Estimates, from a fitted model

# ML-estimated band gap [electron volts]; ML-estimated ΔH_f [eV per atom]; ML-estimated high-frequency dielectric constant
Al2SnTe: 1.4 -0.22 10.8
B2Se3: 2.3 -0.23 5.7
ZnW0.7Mo0.3O4: 3.3 -2.07 4.48
Cs1.9Tl0.1ZnGe3Se8: 2.2 -0.72 5.2
Yb0.6Nd0.4B66: 0.9 -0.15 8.9
Na3CrI6: 1.5 -1.07 4.06
SbTeOs0.96Fe0.04 (space group P21/c): 0.33 -0.16 17.7
TiCs2TeO6: 3.4 -2.19 3.46